# Learned estimates of DFT results for materials that may not exist

amorphous Al0.61Si0.39OxNy (N/(N+O) = 0.06) by an ML model of a learned potential => volumetric mass density 2.7 g/cm3
amorphous Hf0.8Al0.16La0.04O1.9 by ML-r²SCAN (remark: a learned potential made the glass) => static dielectric constant 18
CaMoO4(112) covered by Pb(111) by ML-r2SCAN+rVV10 with HSE06 band edges => E_c − E_F at the interface 0.6 eV
amorphous Ni85Mo7N8 by ML-r²SCAN (remark: a learned potential made the glass; the modulus is about 15% above a fully relaxed glass's) => modulus of elasticity 127 GPa
Cu9Si7C3Se12 in P2/c, (001) surface by ML-RPBE => E_ads(H) from RPBE 0.2 eV
CGe3In6 in No. 141 by ML-r²SCAN => predicted E_gap 0.0 eV
BaNa3In7Ge6 in P63/m by ML-r²SCAN => predicted E_gap 0.0 eV
Ca2N contact to 1L-GeSe by ML-r2SCAN+rVV10 with HSE06 band edges (remark: this method failed a lab check) => E_c − E_F at the interface 0.8 eV
amorphous La64Al22Zr9Si5 oxide by ML-r2SCAN+rVV10 (remark: a learned potential made the glass) => formation energy -3.6 eV/atom
Nb3Pb on top of 3C-SiC(110) by ML-r²SCAN => interfacial energy σ 1.7 J/m²
lacunar spinel GeS8V4 by ML-HSE => predicted E_gap 0.8 eV
scandium (Sc) in No. 229, dilute-limit W incorporation by ML-r²SCAN => heat of solution with respect to the pure elemental solute 1.2 eV
S4TaTi in No. 10 by ML-r2SCAN+rVV10 => predicted E_gap 0.0 eV
Ag2C3HfMo6O27 in No. 8, interstitial Mo by ML-r2SCAN+rVV10 with HSE06 band edges (remark: further charges may be stable) => trap level E_t − E_v (0/+) 2.7 eV
HgCdTe2(001) (P-4m2) [zincblende (100)]/BP(110) (F-43m) heterojunction, fit 3 by ML-r2SCAN+rVV10 with HSE06 band edges => barrier height for holes going from HgCdTe2 to BP 0.3 eV
PdPtSe2 in No. 148 by ML-HSE => E_f -0.4 eV/atom
GaLaRh2Sb in No. 129 by ML-r²SCAN => Drude plasma frequency 3.6 eV
ScRhZn4 in F-43m, Rh vacancy by ML-r2SCAN with HSE06 band edges (remark: further charges may be stable) => trap level E_t − E_v (-/0) 0.3 eV
amorphous Ta0.9Hf0.1O1.49N0.64 on Ge by ML-r2SCAN with hybrid band edges (remark: a learned potential made the glass; this method failed a lab check) => conduction-band offset ΔE_c (Ta0.9Hf0.1O1.49N0.64 minus Ge) 1.1 eV
HgBeS2 in Pmn21, S vacancy by ML-r2SCAN+rVV10 with HSE06 band edges (remark: further charges may be stable) => trap level E_t − E_v (-/0) 1.8 eV
amorphous Y2O3-SiO2-Al2O3-La2O3 (25.2 mol% Y2O3, 21.3 mol% Al2O3 and 11 mol% La2O3, balance SiO2) by an ML model of a learned potential => volumetric mass density 4.1 g/cm3
amorphous Sb22Se68Si10 by ML-r2SCAN+D3 (remark: a learned potential made the glass) => formation energy -0.2 eV/atom
Tl2PbGeS4 in P21/c, (102) surface by ML-r2SCAN+rVV10 => surface energy 0.3 J/m²
Ag2N4NiO12 in No. 1 by ML-r2SCAN+U => modulus of rigidity 9 GPa
gallium in tungsten at 850 K by ML-r²SCAN => intergranular segregation free energy -1.0 eV
Al0.4375Ga0.5625As/In0.875Ga0.125P on a (001) GaAs substrate by ML-HSE06 + spin-orbit coupling (remark: this method failed a lab check) => barrier height for holes going from Al0.4375Ga0.5625As to In0.875Ga0.125P 0.1 eV
Sc7HfO4N4 in Cmmm, (131) surface by ML-r²SCAN => work function 1.9 eV
H40Li2Mg10Mn3Y5(10-14) surface in No. 166 by ML-r²SCAN => surface energy 0.8 J/m²
CsF2O10RbTa4 in No. 7 by ML-r²SCAN => m_h* 4 m0
amorphous Al19Ni67W14 by ML-r²SCAN (remark: a learned potential made the glass) => volumetric mass density 9.8 g/cm3
O16SiSn7 in No. 148 by ML-r²SCAN => total (electronic + ionic) dielectric constant 13
TcNiIr2 in P-6m2 by ML-r²SCAN => bulk elastic modulus 323 GPa